Estimated by a model fitted to DFT

monoclinic IGZO (InGaZnO4) (P2/m, No. 10), (Re_Ga–Si_Ga) defect complex, an ordered alloy by surrogate HSE06 => binding energy of the complex for neutral pair from neutral constituents (positive means attraction) 0.12 eV
diamond cubic silicon, (Co_i–Cu_i) defect complex by ML-HSE06 (remark: shallow levels aren't counted) => (+/0) CTL above the VBM 0.74 eV
monoclinic hafnium oxide, (Cu_Hf–O_i) defect complex by surrogate HSE06 => binding energy of the complex for E_F at the CBM (positive means attraction) -0.62 eV
garnet YAG (Ia-3d, No. 230), interstitial gallium diffusion, +3 charge state by estimated r2SCAN => migration barrier 0.93 eV
zinc-blende boron arsenide (F-43m, No. 216), interstitial zirconium diffusion, +2 charge state by estimated r2SCAN => migration barrier 2.33 eV
tetragonal zirconium silicate (ZrSiO4) (I41/amd, No. 141), (Cu_Si–W_Zr) defect complex by ML-estimated HSE06 (remark: shallow levels aren't counted) => (2−/3−) CTL below the CBM 1.37 eV
tetragonal strontium titanate (I4/mcm, No. 140), interstitial fluorine diffusion, -1 charge state by ML-estimated r2SCAN => migration barrier 1.02 eV
alpha-Al2O3 (R-3c), Ge on Al's site next to Re on Al's site by ML-estimated HSE06 (remark: shallow levels aren't counted) => (5+/4+) CTL above the VBM 0.05 eV
diamond-cubic Ge (Fd-3m), Sn on Ge's site next to interstitial F by ML-HSE06 => binding energy of the complex for (Sn_Ge–F_i)^{+} formed from Sn_Ge^{0} + F_i^{+} (positive means attraction) -0.02 eV
MgO (Fm-3m), B on Mg's site next to interstitial vanadium (V, which isn't a vacancy) by surrogate HSE06 (remark: shallow levels aren't counted) => (+/0) CTL above the VBM 5.31 eV
SnO2 (P42/mnm), Ta migration by the interstitial mechanism, rutile, charge +4 by estimated HSE06 => migration barrier 1.31 eV
GeO2 (P42/mnm), C migration by the interstitial mechanism, rutile, charge +4 by ML-r2SCAN => migration barrier 1.48 eV
3C-silicon carbide (F-43m, No. 216), (Sb_C–Zn_C) defect complex by ML-predicted HSE06 => binding energy of the complex for E_F at the VBM (positive means attraction) 0.11 eV
rhombohedral lanthanum aluminate (R-3c, No. 167), (C_Al–S_O) defect complex by estimated HSE06 => binding energy of the complex for (C_Al–S_O)^{-} formed from C_Al^{-} + S_O^{0} (positive means attraction) 1.52 eV
monoclinic ordered Hf0.5Zr0.5O2 (Pc, No. 7), (Mn_Hf–H_i) defect complex, an ordered alloy by ML-HSE06 => binding energy of the complex for (Mn_Hf–H_i)^{+} formed from Mn_Hf^{0} + H_i^{+} (positive means attraction) 0.19 eV
AlAs (F-43m), Ga migration by the interstitial mechanism, zinc-blende, charge +1 by surrogate HSE06 => migration barrier 1.23 eV
beta-gallium oxide (C2/m, No. 12), (C_Ga–Mg_Ga) defect complex by estimated HSE06 => binding energy of the complex for (C_Ga–Mg_Ga)^{0} formed from C_Ga^{+} + Mg_Ga^{-} (positive means attraction) 0.7 eV
bixbyite scandium oxide (Ia-3, No. 206), diffusion of the Mn_Sc-Vac_Sc complex, -4 charge state by ML-predicted HSE06 => migration barrier 2.25 eV
bixbyite indium oxide (Ia-3, No. 206), (Be_In–Zr_In) defect complex by ML-predicted HSE06 => binding energy of the complex for (Be_In–Zr_In)^{2+} formed from Be_In^{+} + Zr_In^{+} (positive means attraction) -0.06 eV
fluorite calcium fluoride, (Al_Ca–Y_Ca) defect complex by ML-predicted HSE06 => binding energy of the complex for neutral pair from neutral constituents (positive means attraction) 1.16 eV
BN (F-43m), Cl on N's site next to Ge on B's site by surrogate HSE06 (remark: shallow levels aren't counted) => (3+/+) CTL above the VBM 3.01 eV
anatase (titanium dioxide), (S_O–Cl_i) defect complex by ML-HSE06 (remark: shallow levels aren't counted) => (+/0) CTL above the VBM 2.84 eV
zinc-blende InP (F-43m), B on In's site next to Ge on In's site by estimated HSE06 => binding energy of the complex for E_F at the VBM (positive means attraction) -0.08 eV
wurtzite aluminum nitride, (Ga_N–O_N) defect complex by ML-predicted HSE06 (remark: shallow levels aren't counted) => (3+/2+) CTL below the CBM 4.64 eV
ZnTe (F-43m), interstitial C next to interstitial Cl by surrogate HSE06 (remark: shallow levels aren't counted) => (−/3−) CTL above the VBM 1.92 eV
wurtzite GaN (P63mc), Nb on Ga's site next to W on Ga's site by ML-HSE06 => binding energy of the complex for E_F at the CBM (positive means attraction) 0.67 eV
α-quartz silica, (Nb_Si–Se_O) defect complex by ML-HSE06 => binding energy of the complex for neutral pair from neutral constituents (positive means attraction) 0.72 eV
zinc-blende ZnS (F-43m), Si on Zn's site next to interstitial H by estimated HSE06 (remark: shallow levels aren't counted) => (3+/+) CTL above the VBM 0.91 eV
YOF (R-3m), As migration by the interstitial mechanism, rhombohedral, charge +1 by ML-r2SCAN => migration barrier 1.46 eV
2H-MoS2 (P63/mmc), P on S's site next to interstitial Mn by ML-estimated HSE06 => binding energy of the complex for (P_S–Mn_i)^{+} formed from P_S^{-} + Mn_i^{2+} (positive means attraction) 1.17 eV
cubic gallium antimonide, (Vac_Ga–Ni_i) defect complex by estimated HSE06 => binding energy of the complex for neutral pair from neutral constituents (positive means attraction) 0.74 eV
cubic diamond (carbon), (Be_C–Sb_C) defect complex by ML-HSE06 (remark: shallow levels aren't counted) => (0/−) CTL above the VBM 2.79 eV